All results below come from a machine-learned surrogate that estimates what the named method would give; none is a calculation or measurement. Some random noise has been added.

Next is a layer of Ni (001) on a substrate of Y$_2$SiO$_5$ (001) with B at a dose of 1.0e15 cm^-2 sandwiched between them (remark: this method failed a lab check: a work of adhesion's change between two substrates), where ML-r2SCAN+rVV10 puts the relaxed interfacial work of separation at 2.03 J/m^2.
With the ML-HSE06 hybrid DFT functional, the complex binding energy (neutral defects, positive if bound) for Ta on W's site next to interstitial Zr in 2H-WSe2 (P63/mmc) works out to 1.7 eV.
The ML-HSE06 hybrid DFT functional places the complex binding energy (neutral defects, energy cost of separating the pair) for Au(Be)–H(O) in wurtzite BeO at 4.2 eV.
The stepwise interstitial binding energy for one Mn atom in an interstitial position trapped by a cluster of three Be substituted next to a vacancy in diamond cubic Si (Fd-3m, #227) (remark: all defects neutral), according to ML-HSE06 hybrid DFT, is about 2.23 eV.
Checked the ML-r2SCAN meta-GGA segregation energy per dopant atom for the N_i defect in the interfacial region of PtSn/Si (111) (remark: an idealized interface) and got -0.80 eV.
Our ML-HSE06 hybrid DFT estimate of the capture energy (drop in energy on adding one neutral interstitial to the neutral cluster) for one Zr atom in an interstitial position added to a dopant-vacancy complex of composition Al3V in diamond-cubic Ge (Fd-3m) is about 1.9 eV.
We report the ML-r2SCAN meta-GGA interface segregation energy for an interface between Pd and Si (111) containing C on a host lattice site (remark: an idealized interface) as -0.6 eV.
If you need the Eb for neutral pair from neutral constituents (positive if bound) for W on Ge's site next to W on Si's site in zinc-blende SiGe (F-43m, an ordered alloy), ML-HSE06 hybrid DFT gives 1.3 eV.
System: a film of Tl (0001) on BaWO$_4$ (001) with B at 2/3 monolayer coverage at the interface (remark: this method failed a lab check: a work of adhesion's change between two substrates); functional: ML-r2SCAN+rVV10; work of separation: 0.5 J/m^2.
The segregation energy (negative when the best interface site is more stable than a site inside the semiconductor) for the Y$_5$Ge$_3$/Si (001) heterointerface hosting the Ni_i defect (remark: an idealized interface), according to ML-r2SCAN meta-GGA, is -1.1 eV.
In ML-r2SCAN meta-GGA, the best-site segregation energy (interface minus semiconductor interior) associated with an interstitial Pt atom at the SiGe (110) face beneath a layer of Pt$_3$Si (remark: an idealized interface) is -2.71 eV.
The binding energy of the complex (neutral pair from neutral constituents, energy cost of separating the pair) that ML-HSE06 hybrid DFT assigns to Pd at a substitutional site adjacent to Ni in an interstitial position in Ge is 1.49 eV.
Method: ML-r2SCAN meta-GGA; property: best-site segregation energy; structure: the Fe interstitial at the buried interface of Mo$_3$Ga-covered Si (001) (remark: an idealized interface); value: -2.61 eV.
With ML-HSE06 hybrid DFT, the binding energy for neutral pair from neutral constituents (isolated defects minus complex) for a substitutional N impurity at the Ge site neighboring an Al interstitial defect in zinc-blende SiGe (F-43m, cubic, ordered alloy phase) is about 3.8 eV.
Estimated work of separation (relaxed separated slabs minus the joined interface, per unit area, with the impurity on its preferred side) for Sn (100) bonded to W-ended WC (0001) with 8.0 atoms of F per square nanometre in between (remark: this method has passed no lab check, and failed one on pairs that react) (ML-r2SCAN+rVV10): 1.26 J/m^2.
Result for the S–H complex (S_As–H_i) in zincblende AlAs (No. 216), ML-HSE06 hybrid DFT level, binding energy (positive if they attract) (between neutral defects): 1.52 eV.
The short answer is that the ML-HSE06 hybrid DFT binding energy (positive if they attract) (between neutral defects) for a substitutional Nb impurity at the Zn site next to a substitutional Ta impurity at the Zn site (Nb$_{\mathrm{Zn}}$–Ta$_{\mathrm{Zn}}$) in B4 zinc(II) oxide is -0.2 eV.
According to ML-HSE06 hybrid DFT, the association energy (neutral defects, positive means attraction) for a nickel–antimony defect pair (Niᵢ–Sb_{Ge}) in Ge equals 0.3 eV.
